compound & functional & remark & Young modulus [GPa] \\
\hline
amorphous Au58Y42 oxide & ML-r²SCAN+rVV10 & a learned potential made the glass & 75 \\